Machine-learning estimates, not calculations

1. ZrSi(111)/TaB2(0001) interface: ML-predicted r2SCAN+rVV10 ideal work of separation 4.2 J/m²